Formula & Space group & Case & Theory & Result \\
\hline
NbC(100)/1L-BiOBr & - & - & ML-r2SCAN+rVV10 & work per unit area to rigidly separate the interface 0.5 J/m² \\
cobalt hafnium silicide Co4HfSi3 & R3 & - & ML-DFT-r2SCAN & bulk modulus B 216 GPa \\
Zn2TiO4 & Pnma & - & ML-DFT-HSE06 & predicted bandgap energy 4.9 eV \\
CdMg3As4O14 & P21 & neutral O vacancy, O-rich & ML-DFT-r2SCAN & energy of formation 2.1 eV \\